Estimates, from a fitted model

# ML-estimated fundamental band gap [eV]; ML-estimated volume per atom [Å³ per atom]; ML-estimated static relative permittivity; ML-estimated enthalpy of formation ΔH_f [eV/atom]; ML-estimated rigidity modulus [GPa]
As5IS7, 2.1 25.4 14.9 -0.17 11.0
CuGaSiSe4, 2.4 22.7 10.0 -0.59 27.3
K4Zr2.97Sn0.03Se15, 1.8 28.1 13.4 -1.1 13.0
K₄Ga₄As₁₉, 1.3 27.1 13.3 -0.32 15.1
Sr3HfP2O8, 5.3 14.07 14.6 -3.3 47.1
Mg0.94Cd0.06I2, 4.7 34.4 7.7 -1.2 10.1
Sr₀.₃Ca₁.₇SnSe₃, 1.8 26.9 28.5 -1.6 27.6
K₀.₆₇Cs₀.₃₃GaSe₂, 2.7 30.1 8.6 -1.1 11.1